# Approximate values from a learned model for materials that may not exist (not calculations)

[ML-DFT-r2SCAN] Sc₄Se₂S in Cmmm: spectral reflectance R(λ) at 650 nm = 55.9 %